## In0.3125Ga0.6875As0.3125Sb0.6875/CdS1−xSex (x = 0.9375) heterojunction, strained to GaSb (001)
ML-HSE06+SOC results
remark: this method failed a lab check
conduction band offset (CdS0.0625Se0.9375 relative to In0.3125Ga0.6875As0.3125Sb0.6875): -0.22 eV

## CuGeAsS (space group R3m), interstitial H, in the growth that favours it most
ML-r2SCAN with HSE06 band edges results
remark: further charges may be stable
energy of defect formation with the Fermi level at the gap centre: 1.57 eV

## film of R-3m SnSb2Te4(0001) on Fm-3m LaSe(100)
ML-r2SCAN+rVV10 results
remark: this method failed a lab check
ideal work of separation (W_sep): 0.98 J/m^2

## Cu2ZnSnO2Se2 (space group Fmm2, No. 42), neutral v_Se center, at the Se-rich extreme
ML-r2SCAN+rVV10 results
defect formation enthalpy ΔH_f: 1.84 eV

## amorphous Al0.55Ta0.3Si0.15O1.88
ML-r2SCAN results
remark: a learned potential made the glass
ΔE_form: -3.03 eV per atom

## Ni(111)/1L-ZrSe2
ML-r2SCAN+rVV10 with HSE06 band edges results
remark: this method failed a lab check
n-type SBH: 0.30 eV

## MgPdSi (space group Pnma), (001) surface
ML-r2SCAN results
γ_surf: 1.26 J/m^2

## SrSeO3 (space group P21/m), (10-1) surface, from the bulk band edges
ML-HSE06 results
ionisation energy: 6.85 eV

## Ca2Zr2BeSn4O15 (space group P-1, No. 2)
ML-r2SCAN results
electron effective mass m*: 0.45 m_0

## amorphous Zn0.62Ta0.38O1.57
ML-r2SCAN with HSE06's shift results
remark: a learned potential made the glass; this method failed a lab check
estimated Tauc band gap: 4.34 eV

## amorphous yttrium silicon aluminum oxynitride (Y0.64Si0.28Al0.08O0.872N0.512)
ML-HSE06 results
remark: a learned potential made the glass
estimated E_gap (incl. tail states): 3.89 eV

## K2Ag2ThS4 (space group C2/m), (001) surface
ML-r2SCAN results
γ_surf: 0.31 J/m^2